K2O(111) (Fm-3m)/Al2O3(0001) (R-3c) heterointerface; ML-r2SCAN+rVV10 with HSE06 band edges; valence offset (film less substrate): 1.6 eV